# Neural-network predictions

[ML-r2SCAN+rVV10 with HSE06 band edges] cubic BaSe(100)/orthorhombic BaI2(100) interface: valence band offset of BaSe with respect to BaI2 = 1.55 eV
[ML-RPBE] Ba6In2O (#225), (111) slab: DFT-RPBE adsorption energy E_ads of H = -0.51 eV
[ML-DFT (r2SCAN)] WIr/β-Ga2O3(001) contact: interfacial energy = 2.33 J m⁻²
[ML-DFT (r2SCAN)] Ti2AlN on ZnO(000-1): interfacial energy = -4.64 J m⁻²
[ML-r2SCAN with HSE06 band edges] BaSiF6 (#166), Ir(Si), under the most favorable growth conditions for the defect (remark: further charges may be stable): formation energy ΔEf with the Fermi level at the center of the bandgap = 0.46 eV
[ML-hybrid DFT (HSE06)] Ba6Sm2Al3S9F9 (#1) (remark: 4f levels left out): predicted energy band gap = 3.72 eV
[ML-HSE06 + SOC] Si0.125Ge0.875/Al0.625Ga0.375As0.4375Sb0.5625 heterojunction on a (001) In0.625Al0.375As substrate (remark: this method failed a lab check): conduction band offset of Al0.625Ga0.375As0.4375Sb0.5625 with respect to Si0.125Ge0.875 = 0.80 eV
[ML-hybrid DFT (HSE06)] Li3SrCuS3 (#160): clamped-ion dielectric permittivity ε(∞) = 4.60
[ML-r2SCAN+rVV10] Sb (Cmce), dilute Si solute: dissolution energy from the elemental solute = 0.67 eV
[ML-hybrid DFT (HSE06)] Sn4Te3Se (#12): predicted energy band gap = 0.00 eV
[ML-DD-RSH-CAM] LuNbO4 (#15), H(i) (remark: further charges may be stable): acceptor ionization energy (1-/0) = 5.10 eV
[ML-DFT (r2SCAN)] LaCa6Si4 (#187): heat of formation = -0.54 eV/atom
[ML-r2SCAN with hybrid band edges] film of a-Y0.9In0.1O1.5 on GaN (remark: a learned potential made the glass; this method failed a lab check): conduction-band offset ΔEc (Y0.9In0.1O1.5 relative to GaN) = 0.74 eV
[ML-r2SCAN+rVV10] K(110)–HfO2(−111) (baddeleyite structure) interface (remark: this method failed a lab check): work of separation = 0.50 J m⁻²
[ML-DFT (r2SCAN)] GdWO4Cl (P21): static k value = 10.1
[ML-r2SCAN+rVV10] 1L-ZrS3/NbSe2 interface: ideal work of separation (unrelaxed) = 0.27 J m⁻²
[ML-r2SCAN+rVV10] amorphous TeTiGaOx (Te:Ti:Ga = 55:32:13) (remark: a learned potential made the glass): mass density ρm = 4.97 g/cm3
[ML-DFT (r2SCAN)] Ba2YCu2TaO8 (P21/m): predicted energy band gap = 0.78 eV
[ML-r2SCAN on a learned potential's paths] ScTaO4 (#13), vacancy-mediated O self-diffusion, ion charge: -2, path: the easiest: migration barrier Em = 1.19 eV
[ML-hybrid DFT (HSE06)] Ra3Ga10SiO20 (#12), (010) slab, from the bulk band edges: ionisation energy = 7.79 eV
[ML-HSEsol] CsLa3In2Se6 (#2): heat of formation = -1.68 eV/atom
[ML-r2SCAN+rVV10 with HSE06 band edges] 1L-PbI2/Y(0001) interface (remark: this method failed a lab check): Ec − EF at the interface = 1.20 eV
[ML-DFT (PBEsol)] Zr4TiN2 (#63), (131) slab: γ_surf = 2.12 J m⁻²
[ML-r2SCAN+rVV10 with HSE06 band edges] tetragonal Sn(101) contact on cubic Rb2PbCl6(110) (remark: this method failed a lab check): Ec − EF at the interface = -0.07 eV